# Neural-network predictions for materials that may not exist

Within ML-r2SCAN with HSE06 band edges, the Sc$_3$RuC$_4$/β-Ga$_2$O$_3$($\bar{2}$01) interface (remark: this method failed a lab check) is found to have a Schottky barrier Φ$_n$ of -0.36 eV.

A dilute Nb dopant in cubic Sn (No. 227) was studied in ML-r2SCAN meta-GGA, where its E$_{sol}$ relative to the pure solute element equals 2.75 eV.

A hydrogen interstitial defect in tetragonal Ni$_{12}$Al$_{14}$O$_{33}$ (No. 82) was studied in an ML model of the study of a defect (r2SCAN, against HSE06's band edges) (remark: further charges may be stable), where its defect formation energy (DFE) with E$_F$ at the center of the band gap, under defect-favoring growth conditions equals 1.16 eV.

monoclinic ZnIn$_2$TiN$_4$ (No. 7) was studied in ML-r2SCAN+rVV10, where its B$_0$ equals 160 GPa.

a tetragonal AlTi$_3$As$_2$N$_3$(110) slab (No. 123) was studied in ML-r2SCAN meta-GGA, where its surface energy per unit area equals 0.74 J/m2.

Magnesium at the gallium position in monoclinic Ga$_2$S$_3$ (No. 9) was studied in ML-r2SCAN with HSE06 band edges (remark: further charges may be stable), where its trap level E$_t$ − E$_v$ (0/-1) equals 0.81 eV.

tetragonal AgPd$_2$Au$_2$ (No. 139) was studied in ML-r2SCAN meta-GGA, where its electrical resistivity at 300 K equals 3.65 micro-ohm cm.

orthorhombic Zr$_2$Pd$_2$Sn (No. 71) was studied in ML-r2SCAN meta-GGA, where its enthalpy of formation equals -0.66 eV per atom.